Compound	Space group	Case	Method	Remark	Result
triclinic Pt₂CS₂N	P-1	300 K	ML-r2SCAN	-	kL (no isotope scattering) 16 W/m·K
amorphous Al–B–O–N (33.8 at.% Al, 8.5 at.% B, 46.2 at.% O and 11.5 at.% N)	-	-	ML-r²SCAN with HSE06's shift	a learned potential made the glass; this method failed a lab check	estimated Eg (Tauc) 5.3 eV
Tl (0001)/ScB₂ (10−11) interface	-	-	ML-r²SCAN+rVV10	this method failed a lab check	interface separation energy 1.4 J/m^2
tetragonal TlTcNb₂	P4/mmm	-	ML-r2SCAN	-	bulk elastic modulus 164 GPa